Crystal; Symmetry; Case; Method; Remark; Result
a-Al2Ca2O5/InP heterojunction; -; -; ML-r²SCAN with hybrid band edges; "a learned potential made the glass; this method failed a lab check"; electron barrier 2.66 eV
amorphous Sb21Se55Te24; -; -; ML-r²SCAN with HSE06's shift; "a learned potential made the glass; this method failed a lab check"; predicted Tauc gap 0.88 eV
monoclinic MnGa3O6(110); C2/m; -; an ML model of the study of adsorption in HSE06 (starting from r²SCAN's structures); -; adsorption energy of O by HSE06 3.31 eV
bcc chromium; -; arsenic dissolved at low concentration; ML-r2SCAN meta-GGA; -; heat of solution from its element 0.46 eV
orthorhombic SrCaLa2BiO3; Cmmm; -; ML-HSE06 hybrid DFT; -; predicted band gap 0.00 eV
orthorhombic In4Ga2Bi(010); Cmmm; -; ML-r2SCAN meta-GGA; -; surface energy 0.32 J/m2
tetragonal Ti18TaFeC20; I4/m; -; ML-r2SCAN meta-GGA; -; shear modulus 194 GPa
monoclinic KLiFe4I4Br8; P21; -; ML-r²SCAN+U+rVV10; -; hole mass 12.7 m_e
rhombohedral CaGa2Se2S2; R-3m; -; ML-r²SCAN+rVV10; without LO-TO splitting; highest zone-center phonon 422 cm-1
K2NaVCl6; Fm-3m; -; ML-r²SCAN+rVV10 and HSE06; -; electronic permittivity 2.77
Pd2Ge/SiGe(100) metal-semiconductor junction; -; -; ML-r²SCAN with HSE06 band edges; this method failed a lab check; electron barrier 0.76 eV
Si21.2Al18O43.8N17 glass; -; -; ML-r2SCAN meta-GGA; a learned potential made the glass; predicted gap with tail states 3.61 eV